Machine-learning estimates, not calculations

When C on O's site next to interstitial C in β-Ga2O3 (C2/m) is calculated with ML-predicted HSE06, the pairing energy (> 0 is attractive) for Fermi level at the host's own trapped hole's level is -1.98 eV.
When the P–O complex (P_Hf–O_Zr) in monoclinic ordered Hf0.5Zr0.5O2 (Pc, No. 7) (chemically ordered alloy) is calculated with estimated HSE06, the pairing energy (> 0 is attractive) for (O_Zr-P_Hf)^{••} formed from O_Zr^{•} + P_Hf^{•} is 0.88 eV.
When the Pd–Au complex (Pd_Si–Au_Si) in diamond cubic elemental silicon (Fd-3m, No. 227) is calculated with ML-estimated HSE06, the pairing energy (> 0 is attractive) for neutral defects is 1.51 eV.
When the Cl–Ca complex (Cl_As–Ca_Ga) in CuAu-I ordered In0.5Ga0.5As (chemically ordered alloy) is calculated with estimated HSE06, the pairing energy (> 0 is attractive) for neutral defects is 1.77 eV.